These calculated values have been blurred a little, so none is exact

formula & space group & case & method & remark & result \\
\hline
hexagonal GaN & - & Mn_Ga substitutional defect directly beside a single In atom replacing Ga & approximate HSE06 & - & binding energy with the Fermi level at the valence band's top 0.21 eV \\
HfO2 & Pca21 & 1NN complex of the Si_Hf substitutional defect with Mg substituting for Hf & approximate HSE06 & the host may rearrange around Mg_Hf–Si_Hf(0); the host may rearrange around Mg_Hf(0) & binding energy for Mg_Hf(0) + Si_Hf(0) → Mg_Hf–Si_Hf(0) 1.56 eV \\
2H-AlN & - & nearest-neighbour configuration of Ga at a site normally held by Al and Ga on the Al sublattice & approximate HSE06 & - & binding energy (positive if they attract) (Ga_Al(0) + Ga_Al(0) → Ga_Al–Ga_Al(0)) 0.02 eV \\